crystal, space group, system, functional, remark, result
amorphous As25Te11Se64 (at.%), -, -, ML-r2SCAN+D3, a learned potential made the glass, per-atom formation energy 0.03 eV atom⁻¹
"K2PtCl6(100)/TiO2(100) (P42/mnm) heterojunction, fit 2", -, -, ML-r2SCAN+rVV10 with HSE06 band edges, -, VBO (K2PtCl6 relative to TiO2) 1.43 eV
Sr6ZrO8, "Fm-3m, no. 225", "Li_Sr defect, defect formation energy minimized over growth conditions", ML-r2SCAN with HSE06 band edges, further charges may be stable, defect formation energy with E_F halfway between the VBM and CBM 0.26 eV
BiCoTeO6, "P-31c, no. 163", -, ML-hybrid DFT (HSE06), -, predicted band gap 3.45 eV